Output of a DFT surrogate for possibly hypothetical materials (not first-principles results):

1. trigonal strontium metaantimonate (space group P-31m), point defect H_i: ML-DD-RSH-CAM (remark: further charges may be stable) donor level (+/0) above Ev 6.21 eV